These calculated values have been blurred a little, so none is exact

HfZrO4 (space group Pc), 1NN complex of a single Mg atom replacing Hf with N at a site normally held by O, an ordered alloy / approximate HSE06 / energy of the -1/-3 transition above the valence band top 2.28 eV
orthorhombic Si2N2O, C_N-H_i complex / approximate HSE06 (remark: C_N–H_i(-2) is lower with its parts further apart) / ε(0/-2) − E_V 6.03 eV
α-Al2O3 (space group R-3c), Hf at a site normally held by Al in the first coordination shell of Zr on the Al sublattice / approximate HSE06 / (0/-1) level measured from the valence band maximum 6.47 eV
monoclinic HfO2, Ti_Hf-N_i pair / approximate HSE06 (remark: Ti_Hf–N_i(-3) can rearrange into a lower defect; Ti_Hf–N_i can rearrange into a lower defect) / thermodynamic -1/-3 level above the valence band 3.62 eV
β-Ga2O3, one Zn atom in place of a host Ga atom in the first coordination shell of Zr substituting for Ga / approximate HSE06 / energy of the +1/0 transition above the valence band top 0.79 eV
monoclinic ZrO2, Sc on the Zr sublattice with a single F interstitial as its nearest neighbour / approximate HSE06 (remark: Sc_Zr–F_i(0) can rearrange into a lower defect; the host may rearrange around Sc_Zr–F_i(0); Sc_Zr–F_i can rearrange into a lower defect) / transition level above valence band (0/-2) 1.48 eV
Si-I, complex of B replacing a Si atom and B on the Si site / approximate HSE06 / E(0/-2) − E_VBM 0.07 eV
wurtzite AlN, B replacing an Al atom paired with Mg on the Al site / approximate HSE06 / transition level above valence band (+1/0) 0.16 eV